Surrogate-model predictions

Task: estimate the estimated r2SCAN+rVV10 result for RbAlF4(001) [P4/mbm] on a CaPtO3(110) [Cmcm] substrate.
Answer: work of separation 0.23 J/m²

Q: What does estimated r2SCAN+rVV10 give for Ti2InN(0001) [P63/mmc] on a Ni2B(110) [I4/mcm] substrate?
A: The work of separation is 4.99 J/m².